Estimates, from a fitted model

Each compound, then its ML-estimated volume per atom [Å³]
Zn<sub>2</sub>CsF<sub>5</sub> | 15.69
SbH<sub>10</sub>S<sub>2</sub>I<sub>3</sub>O<sub>4</sub> | 16.62
K<sub>6</sub>Fe<sub>24</sub>Mn<sub>0.8</sub>Cu<sub>0.2</sub>S<sub>26</sub>Cl | 19.52
Au<sub>4</sub>SeBr<sub>4</sub> | 27.4
Sr<sub>0.95</sub>Bi<sub>0.05</sub>Zn<sub>0.03</sub>Ti<sub>0.97</sub>O<sub>3</sub> (space group Pm-3m, no. 221) | 11.95
ZnRbP<sub>3</sub>O<sub>9</sub> | 15.05
sodium hexachlorotitanate(IV) (Na<sub>2</sub>TiCl<sub>6</sub>) | 25.0
Rb2Mo3S0.95Se0.05O13 | 15.59
Bi<sub>3</sub>Mg<sub>5</sub> | 27.7
N<sub>2</sub>Ce<sub>2</sub>Ge<sub>3</sub> | 18.05
HoRbCO<sub>3</sub>F<sub>2</sub> | 14.45
TiPd<sub>5</sub>Si | 14.48
Cu2H11C5OI2N | 12.61
NiH6C2 | 7.91
CsWBr6 | 33.4
BaN<sub>2</sub>Sb (space group Fm-3m, no. 225) | 18.25
Fe<sub>3</sub>Bi<sub>2</sub>Ge | 17.90
OsSm | 21.5
SnAs<sub>2</sub>H<sub>5</sub>CCl<sub>3</sub> | 17.86
LiH<sub>7</sub>C<sub>2</sub>S<sub>2</sub>O<sub>4</sub> (space group Pna2<sub>1</sub>, no. 33) | 11.13
Cu<sub>3</sub>H<sub>4</sub>C<sub>4</sub>N<sub>18</sub>O<sub>3</sub> | 11.80
RbHo2Ag3S5 | 23.0
SrRb<sub>3</sub>BP<sub>4</sub>O<sub>14</sub> | 15.05
Sc<sub>6</sub>N<sub>8</sub>O<sub>49</sub> | 15.40
SbIO | 25.4
Ce<sub>3</sub>Cl<sub>2.97</sub>I<sub>0.03</sub>O<sub>6</sub>W | 15.99
Ti<sub>5.061</sub>Ge<sub>2.477</sub>Al<sub>0.231</sub>Co<sub>0.231</sub> | 16.05
AlSbH<sub>9</sub>C<sub>3</sub>Cl<sub>3</sub> | 14.74
LaMnC<sub>5</sub>Cl<sub>2</sub>O<sub>5</sub> | 17.74
Mo<sub>2</sub>Ir<sub>2</sub>ZnTb<sub>2</sub>O<sub>14</sub> | 12.89
AsH5CN2O3 | 9.86
DySCl | 25.5